Surrogate-model predictions

R-3m GeSb2Te4(0001) on R-3m B(10-11) by ML-estimated r²SCAN+rVV10 -> work of separation (WoS) 1.73 J/m2
rhombohedral LiPb(11-20)/cubic Al(111) interface by ML-estimated r²SCAN+rVV10 -> work of separation (WoS) 1.09 J/m2
rhombohedral PtCoO2(01-12)/orthorhombic Pd2B(110) interface by ML-estimated r²SCAN+rVV10 -> work of separation (WoS) 1.61 J/m2
orthorhombic ZrTe5(010)/cubic LiF(100) interface by ML-estimated r²SCAN+rVV10 (remark: this method failed a lab check: work of separation) -> work of separation (WoS) 0.16 J/m2
cubic HoRh(110)/orthorhombic Ag2SiO3(010) interface by ML-estimated r²SCAN+rVV10 (remark: this method failed a lab check: work of separation) -> work of separation (WoS) 3.03 J/m2
Pnma GdScO3(100) on Fm-3m Mg2Si(110) by ML-estimated r²SCAN+rVV10 -> work of separation (WoS) 1.22 J/m2
cubic Ag(100)/tetragonal ZnSnSb2(100) interface by ML-estimated r²SCAN+rVV10 (remark: this method failed a lab check: work of separation) -> work of separation (WoS) 1.05 J/m2
cubic Rb2Se(110)/monoclinic Ga2O3(100) interface by ML-estimated r²SCAN+rVV10 -> work of separation (WoS) 0.71 J/m2
orthorhombic ZnGeN2(010)/tetragonal CaMoO4(001) interface by ML-estimated r²SCAN+rVV10 -> work of separation (WoS) 1.7 J/m2
P4/mmm Sr2Nb5O9(001) on I4/mmm In(001) by ML-estimated r²SCAN+rVV10 -> work of separation (WoS) 0.87 J/m2
hexagonal TaGe2(10-10)/orthorhombic SrGd2O4(001) interface by ML-estimated r²SCAN+rVV10 (remark: this method failed a lab check: work of separation) -> work of separation (WoS) 1.78 J/m2
hexagonal GaS(0001)/orthorhombic RuSb2(010) interface by ML-estimated r²SCAN+rVV10 -> work of separation (WoS) 0.27 J/m2
cubic KHgF3(110)/orthorhombic Bi2SiO5(110) interface by ML-estimated r²SCAN+rVV10 -> work of separation (WoS) 0.58 J/m2
cubic VIr3(100)/orthorhombic PtO2(100) interface by ML-estimated r²SCAN+rVV10 (remark: this method failed a lab check: work of separation) -> work of separation (WoS) 5.06 J/m2
hexagonal Ta2GaC(0001)/monoclinic TaTe2(20-1) interface by ML-estimated r²SCAN+rVV10 -> work of separation (WoS) 1.79 J/m2
P63/mmc NiSb(0001) on Fm-3m NaCl(100) by ML-estimated r²SCAN+rVV10 (remark: this method failed a lab check: work of separation) -> work of separation (WoS) 0.68 J/m2